{"formula": "Co0.71P0.16Nb0.13 metallic glass", "xc": "ML-r2SCAN meta-GGA", "remark": "a learned potential made the glass", "energy of formation ΔE_f [eV atom⁻¹]": -0.13}
{"formula": "a-Zn0.51Se0.31Te0.1Si0.08", "xc": "ML-r2SCAN+rVV10", "remark": "a learned potential made the glass", "energy of formation ΔE_f [eV atom⁻¹]": -0.51}
{"formula": "Mn0.44Sc0.26P0.17Co0.13 metallic glass", "xc": "ML-r2SCAN meta-GGA", "remark": "a learned potential made the glass", "energy of formation ΔE_f [eV atom⁻¹]": -0.35}
{"formula": "amorphous Ga59Sn35Zn6 oxide", "xc": "ML-r2SCAN+rVV10", "remark": "a learned potential made the glass", "energy of formation ΔE_f [eV atom⁻¹]": -1.88}